Estimates, from a fitted model

For each compound: ML-estimated band-gap energy [electronvolts]; ML-estimated volume modulus [GPa]; ML-estimated volume per atom [Å^3]
CrZn3YO6, 2.9, 160, 11.5
Ga0.8Cd0.2Sb0.87Te0.13, 0.68, 55, 29
SmAsO3, 3.6, 110, 13.7
Li2.8As0.4Se0.2, 2.2, 24, 16.9
AgNa2SbS3, 2.1, 26, 23
Ba2Cd0.95Zn0.05Te3 (Pnma, orthorhombic), 2.1, 32, 37
Ag3Rb2Sb3Te7, 0.8, 22, 33
ReSnCl0.85F0.15O4, 2.4, 39, 16.9
Fe2GeI1.66Br0.34, 1.6, 27, 25
ZnSrSeO, 3.1, 65, 21
Ir2Cd2O7, 0.07, 200, 11.8
Ir0.67Se1.7Te0.3, 0.65, 90, 21
EuSeI, 1.5, 29, 32
GaKBr3, 3.6, 14, 32
PrIn3CoO7, 2.2, 170, 12.7
Bi1.99Sb0.01Te3, 0.17, 34, 34
Fe2MgSe4, 0.51, 43, 22
TmAs5O14, 4.6, 66, 13.2
ZnTlP2S6, 2.8, 23, 23
Ca0.96Sc0.04OBr, 4.3, 31, 22
Zn2Ce4GeS10, 2.3, 66, 23
LuF2, 2.2, 90, 14.1
MoVNaO6, 2.8, 54, 13.2
PbHgGeSe3.68S0.32, 1.6, 32, 27
CsSb0.9As0.1S6, 2.2, 15, 28
CaCuSeF, 2.9, 73, 16.8
NaB3V2Se10, 1.2, 25, 22
MoLaN3, 1.1, 160, 12.9
CsBi0.9As0.1Se2, 0.9, 24, 35
Ca5B2.88Yb0.12O9F (Cm), 6.2, 100, 12.7
KSrGeClO3, 5.3, 48, 19.2
Na2C0.7Si0.3O3, 5.9, 48, 11.7